Surrogate-model predictions

According to ML-predicted r2SCAN+rVV10, Ag (111) (Fm-3m) covered by HoTl (111) (Pm-3m) has a work of separation of 1.8 J/m². At the ML-predicted r2SCAN+rVV10 level, the TiSi (110) (FeB type)/Pb (001) interface (remark: this method has passed no lab check, and failed one on pairs that react) shows a work of separation of 1.2 J/m².